Estimates for ideal, clean interfaces

P-6m2 WC(10-11) on Fm-3m Co2FeAl(110)
functional: surrogate r2SCAN+rVV10
separation work: 4.15 J m⁻²

MgGeN2 (100)/MgCN2 (01-12) interface
functional: surrogate r2SCAN+rVV10
separation work: 1.69 J m⁻²

Pd (110)/RbBr (100) interface
functional: surrogate r2SCAN+rVV10
remark: this method failed a lab check: work of separation
separation work: 0.62 J m⁻²

Ni3Ge (100)/HfH2 (112) interface
functional: surrogate r2SCAN+rVV10
separation work: 3.82 J m⁻²

AgInSe2 (110)/Li3NbO4 (110) interface
functional: surrogate r2SCAN+rVV10
separation work: 0.6 J m⁻²

Nb3B2 (100)/TaN (10-10) [P-6m2] interface
functional: surrogate r2SCAN+rVV10
separation work: 3.26 J m⁻²

P42/mnm IrO2(110) on Pbcn FeAl3Si2(001)
functional: surrogate r2SCAN+rVV10
separation work: 4.09 J m⁻²

Zr3O (11-23)/CuTe (001) interface
functional: surrogate r2SCAN+rVV10
separation work: 1.9 J m⁻²

Zr3Al3C5 (0001)/LaZn (111) interface
functional: surrogate r2SCAN+rVV10
separation work: 2.36 J m⁻²

CuBr (100)/FeP2 (101) interface
functional: surrogate r2SCAN+rVV10
separation work: 0.97 J m⁻²

SrHg (100)/Ta2C (01-11) interface
functional: surrogate r2SCAN+rVV10
separation work: 1.93 J m⁻²

Ir3Ge7 (110)/Nb5Si3 (110) interface
functional: surrogate r2SCAN+rVV10
separation work: 3.72 J m⁻²